Estimates, from a fitted model

Table. ML-estimated volume per atom [Å³ per atom].
Nb3BrCl6 (Pa-3, no. 205) = 23.2
CsTbAs4O12 = 15.65
MgPb2H6O6 = 10.87
La1.4Sr0.8Ca0.48Ba0.32Mn2O7 = 12.67
Ca0.4Er0.024F2.6 (Fm-3m, no. 225) = 15.73
Zr2Pd3 = 17.46
WGa4ClO4 = 15.81
Mg6Sc16Si7 = 20.7
Si6H11BaCl3F2P = 17.07
WSeF4 = 18.19
Ba3La6Be2Cu3S17 = 22.7
Y5(SiSn)2 = 25.1
K20Sn8Ge3O12 = 26.5
Tb3ONS2 = 19.44
K4Mo5Ag4Se2O23 (C2, no. 5) = 15.58
Cs2VCrAgF11 = 16.60
TlZnCuP2O11 = 13.72
SrSi3O6 = 13.22
EuLiP4O12 = 12.33
CsYSe2S6 = 27.9
ZrFe = 16.30
Yb2SH6Te2O13 = 11.50
Cd3H8C4Se2N6O10 = 11.56
Cs4Ni3ZnF12 = 16.55